- ThP4O12 (P-1, No. 2), (102)-oriented surface, from the bulk band edges: ML-r2SCAN ionization potential (IP) 8.99 eV
- In0.5625Ga0.4375As0.125P0.875/In0.1875Al0.8125As0.5625Sb0.4375 on AlAs(001): ML-HSE06+SOC (remark: this method failed a lab check) band offset VBM(In0.5625Ga0.4375As0.125P0.875) − VBM(In0.1875Al0.8125As0.5625Sb0.4375) -0.66 eV
- Sc3SnAl (Cmcm), Sc migration by the interstitial mechanism, path: the easiest: ML-r²SCAN on a learned potential's paths migration energy 0.39 eV
- Cs2UO9P2 (Pmmn, No. 59), Sr substitutional on Cs (Sr_Cs), in the growth that favours it most: ML-r²SCAN with HSE06 band edges (remark: further charges may be stable) E_form (E_F at midgap) 0.12 eV
- orthorhombic TaNi3 (100) deposited on cubic InP (110): ML-r²SCAN+rVV10 (remark: this method failed a lab check) work of separation per unit area 2.53 J/m²
- SiSeS (P2_1/c, No. 14), H interstitial defect (H_i): an ML model of the study of a defect (r²SCAN+rVV10, against HSE06's band edges) (remark: further charges may be stable) formation energy of the defect with the Fermi level at mid-gap, under growth conditions that favour it 1.84 eV
- Zr3RhPt2 (Cmmm): ML-r2SCAN estimated VBM–CBM gap 0.00 eV
- Pt(111) on Ta-ended TaN(10−12) (tungsten carbide structure): ML-r²SCAN+rVV10 (remark: this method failed a lab check) interface separation energy 5.33 J/m²
- Ge (P6_3/mmc, No. 194), dilute-limit Al incorporation: ML-r2SCAN solution enthalpy referenced to the pure solute element 0.24 eV
- amorphous SiO2/HfO2 with an oxide layer of 75% B and 25% Ti: ML-r2SCAN (remark: a learned potential made the glass; this method failed a lab check; the HfO2 is largely crystalline) ΔVt -0.097 V
- ZnAg2SiSe2S2 (P1, No. 1), temperature: 300: ML-r²SCAN+rVV10 κ_L (avg., isotopically pure, 300 K, r2SCAN-BTE) 0.55 W m⁻¹ K⁻¹
- amorphous hafnium zirconium silicon oxide (Hf0.53Zr0.25Si0.22O2): ML-r2SCAN (remark: a learned potential made the glass) static relative permittivity 15.7
- amorphous In62H18Ga13Si7 oxide: ML-r²SCAN+rVV10 (remark: a learned potential made the glass) Young's modulus E 99 GPa
- CsHf6O2(CN2)3F15 (Cm), F migration by the vacancy mechanism, charge: -1, path: the easiest: ML-HSE06 on a learned potential's paths migration energy 0.71 eV
- ScY2LaSe6 (P2_1/c, No. 14), Y vacancy (V_Y): ML-r²SCAN+rVV10 with HSE06 band edges (remark: further charges may be stable) ε(+1/0) − E_v 0.40 eV
- a-SiO2/a-HfO2 heterostructure with a ternary oxide interlayer of 75 cation% La and 25 cation% Ti: ML-r2SCAN (remark: a learned potential made the glass; this method failed a lab check; the HfO2 is largely crystalline) ΔVt -0.496 V
- rhombohedral B6P (10-11)/rhombohedral InSe (0001) interface: ML-r²SCAN+rVV10 with HSE06 band edges band offset VBM(B6P) − VBM(InSe) -1.38 eV
- GaCuMg (C2/m, No. 12), (31-2)-oriented surface: ML-r2SCAN γ_surf 0.94 J/m²
- Ni2In5Zn3 (C2/m, No. 12), (10-1)-oriented surface: ML-r2SCAN workfunction 4.12 eV
- TiZrPb2O6 (R-3, No. 148): ML-r²SCAN+U estimated VBM–CBM gap 2.89 eV
- CsRb2Ta3I18 (R-3): ML-r²SCAN+rVV10 estimated VBM–CBM gap 1.33 eV
- BaNa3As2 (Immm, No. 71), Ba-on-Na antisite defect (Ba_Na), in the growth that favours it most: ML-r²SCAN+rVV10 with HSE06 band edges (remark: further charges may be stable) E_form (E_F at midgap) 0.48 eV
- Ti(Cl) alloy at 550 K: ML-r2SCAN segregation free energy at grain boundaries (ΔF_seg) -0.39 eV
- RuTi6Na3K2O17 (P-1, No. 2), Ni substitutional on Na (Ni_Na): ML-r²SCAN with HSE06 band edges (remark: further charges may be stable) ε(+1/0) − E_v 2.44 eV